Ca3Ba2As3H5 (space group P63/mmc, No. 194) / ML-r2SCAN+rVV10 / me* 0.5 m_0